# Values estimated by a neural network for real and hypothetical materials

At the ML-r2SCAN meta-GGA level, AsCeOTl (#129) shows an optical reflectivity R at 633 nm of 34 %.

At the ML-r2SCAN meta-GGA level, As₂GeMo₄P₁₄Si₇ (#160) shows an estimated dE_g^dir/d ln V of 1.3 eV.